Neural-network predictions.

Compound & Space group & Theory & Remark & Predicted band gap [eV] \\
\hline
MgAl2TeSe3 & P2/m & ML-HSE06 & - & 2.20 \\
Mg(ClO4)2 & Pmn21 & ML-evGW0 & - & 10.55 \\
SrCdNiTe3 & P-1 & ML-evGW0 & - & 1.09 \\
Cs$_3$TlPu$_2$Se$_6$ & C2/m & ML-HSE06 & - & 0.56 \\
Mg$_2$Sn$_3$Te$_3$ & R32 & ML-HSE06 & - & 0.37 \\
BaCu$_3$InS$_4$ & Ama2 & ML-HSE06 & - & 1.99 \\
SmZnAsO & R$\bar{3}$m & ML-DD-r2SCANH & 4f levels left out & 1.72 \\
ScSn$_4$TaO$_{12}$ & P2$_1$2$_1$2 & ML-HSE06 & - & 4.00 \\
Rb2BaPbSb2 & Pmc21 & ML-HSE06 & - & 0.53 \\
Ag$_5$AlS$_4$ & P2$_1$2$_1$2$_1$ & ML-HSE06 & - & 1.51 \\
PdZnAs$_2$ & P4$_2$/m & ML-HSE06 & - & 0.00 \\
KNpMnCl6 & P-31c & ML-HSE06 & - & 3.79 \\
SrPb$_2$Cl$_6$ & Pnnm & ML-HSE06 & - & 4.67 \\
LiCd$_2$LaO$_4$ & Pmn2$_1$ & an ML model of an optimally tuned hybrid with spin-orbit coupling & - & 3.42 \\
NaBr$_2$O$_4$ & I4$_1$/a & ML-HSE06 & - & 0.16 \\
ErTaSe$_3$ & P$\bar{1}$ & ML-HSE06 & 4f levels left out & 0.11 \\
LiScI$_4$ & C2/m & ML-HSE06 & - & 2.43 \\
Rb$_2$TeOF$_4$ & Cmcm & ML-HSE06 & - & 6.52 \\
Pr$_3$Zn$_3$Ti$_2$SbO$_{14}$ & P321 & ML-GW (G0W0@r2SCAN) & 4f levels left out & 5.23 \\
C$_{14}$H$_{14}$N$_2$ & P6$_3$ & ML-HSE06 & - & 4.49 \\
KClF & I4/mmm & ML-HSE06 & - & 4.38 \\
Ra$_2$Ga$_2$Se$_5$ & Pbca & ML-HSE06 & - & 2.77 \\
LiCaYMoO$_6$ & Pc & ML-HSE06 & - & 4.02 \\
C$_9$H$_{27}$Si$_3$In & R32 & ML-HSE06 & - & 5.29 \\
Ca$_2$YVO$_6$ & P4/mmm & ML-DD-r2SCANH with spin-orbit coupling & - & 2.36 \\
AlHg2Ge4B4As5 & R3m & ML-HSE06 & - & 0.62 \\
GeYAgTe$_2$Se & P2$_1$/c & ML-HSE06 & - & 1.28 \\
Rb$_3$YAc$_2$S$_6$ & C2/m & ML-HSE06 & - & 3.62 \\
K2NaScBr6 & P21/c & ML-HSE06 & - & 4.76 \\
Y$_{36}$W$_5$MoO$_{72}$ & P$\bar{1}$ & ML-HSE06 & - & 3.82 \\
In7GaTl8As16 & P-4 & ML-HSE06 & - & 0.00 \\
HoIn$_2$GeBiO$_8$ & P2$_1$ & ML-DD-r2SCANH with spin-orbit coupling & 4f levels left out & 4.48 \\